La3Y3TiSnO12 in P-1 by ML-r²SCAN+U and HSE06 => electronic dielectric constant 4.48
AlTaO4 (aluminum tantalum oxide) in P2_1 by ML-HSEsol => electronic dielectric constant 4.16
H26C33SO5 in P4bm by ML-PBE0 => electronic dielectric constant 2.76
C6H20CuN10 in P-1 by ML-r2SCAN => electronic dielectric constant 2.76
Na4Ho3FeGeS10 in P-1 by ML-HSE06 => electronic dielectric constant 4.92
cubic perovskite CaCoH3 by ML-r2SCAN => electronic dielectric constant 8.1
Sc2Cu9Ni2Ag7F35 in P-3m1 by ML-HSE06 => electronic dielectric constant 2.61
CsErS2 in R-3m by ML-HSE06 => electronic dielectric constant 4.51
Ca2ZnF6 in P-31m by ML-r2SCAN => electronic part of the relative permittivity at the r²SCAN level 2.17
Na2LiScF6 (sodium lithium scandium fluoride) in Pmma by ML-HSE06 => electronic dielectric constant 1.98
SrGa2O4 (strontium gallium oxide) in Cmcm by ML-r2SCAN => electronic dielectric constant 4.03
La10Mo3O24 (lanthanum molybdenum oxide) in P-42m by ML-r2SCAN => electronic dielectric constant 4.23
Ba2MgF6 (barium magnesium fluoride) in P-3m1 by ML-HSE06 => electronic dielectric constant 2.39
La3Y3Tm2O12 (lanthanum yttrium thulium oxide) in P2_1/c by ML-r2SCAN => electronic dielectric constant 4.16
Ca3GeS4 in Pm by ML-r2SCAN => electronic dielectric constant 6.99
La10MoAs3S12 in R3c by ML-HSE06 => electronic dielectric constant 7.46